- monoclinic KTlO (potassium thallium oxide) (space group C2/m), V$_\text{O}^{×}$, O-rich regime: ML-r2SCAN+rVV10 formation energy 3.7 eV
- LaYCo (space group Cm), neutral La vacancy, La-rich: ML-r2SCAN formation energy 1.9 eV
- Hf2Ge (space group I4/mcm), neutral Ge vacancy, Ge-rich: ML-r2SCAN formation energy 3.5 eV
- trigonal As$_3$KMn$_3$S$_3$ (space group P$\bar{3}$m1), V$_\text{S}^{×}$, S-rich regime: ML-r2SCAN formation energy 1.8 eV
- triclinic C$_{12}$H$_{13}$NO$_6$ (space group P$\bar{1}$), V$_\text{H}^{×}$, H-rich regime: ML-r2SCAN formation energy 1.9 eV
- orthorhombic AgBi$_3$O$_6$ (silver bismuth oxide) (space group Pna2$_1$), V$_\text{O}^{×}$, O-rich regime: ML-r2SCAN formation energy 0.9 eV
- Ni2CrSe6 (space group P-1), neutral Cr vacancy, Cr-rich: ML-r2SCAN formation energy 3.2 eV
- Bi2Fe4O9 (space group Pbam), neutral Fe vacancy, Fe-rich: ML-r2SCAN+U formation energy 7.2 eV
- CrPO4 (space group Cmcm), neutral Cr vacancy, Cr-rich: ML-r2SCAN+U formation energy 9.3 eV
- monoclinic CrMoN$_2$ (chromium molybdenum nitride) (space group P2$_1$/m), V$_\text{N}^{×}$, N-rich regime: ML-r2SCAN formation energy 1.8 eV
- CaMgNi (space group P-62m), neutral Ca vacancy, Ca-rich: ML-r2SCAN formation energy 2.0 eV
- trigonal CaZr$_5$N$_6$ (calcium zirconium nitride) (space group P3m1), V$_\text{N}^{×}$, N-rich regime: ML-r2SCAN formation energy 3.7 eV
- trigonal Cr$_5$S$_2$Se$_6$ (space group P$\bar{3}$m1), V$_\text{S}^{×}$, S-rich regime: ML-r2SCAN formation energy 2.5 eV
- tetragonal Sn$_2$IrO$_6$ (tin iridium oxide) (space group P4$_2$/mnm), V$_\text{O}^{×}$, O-rich regime: ML-r2SCAN formation energy 3.9 eV
- rhombohedral intermetallic Y$_3$Co$_7$Ga$_2$ (space group R$\bar{3}$m), V$_\text{Ga}^{×}$, Ga-rich regime: ML-r2SCAN formation energy 2.0 eV
- monoclinic intermetallic La$_6$AlZn$_7$Ni$_4$ (space group C2/m), V$_\text{La}^{×}$, La-rich regime: ML-r2SCAN formation energy 2.4 eV